# Approximate values from a learned model for known or invented materials (not simulated directly)

Al5 Nb6 Pt1 (space group No. 71); ML-r²SCAN; states at the Fermi level 0.521 per eV per atom